Values estimated by a neural network

PrOBr (001) [P4/nmm] on a Sr3As4 (110) [Fdd2] substrate; ML-r2SCAN+rVV10 (remark: this method failed a lab check); work of separation (WoS): 0.33 J m-2
PbZrO3 (001) [Pbam] on a CdGeAs2 (100) [I-42d] substrate; ML-r2SCAN+rVV10 (remark: this method failed a lab check); work of separation (WoS): 0.88 J m-2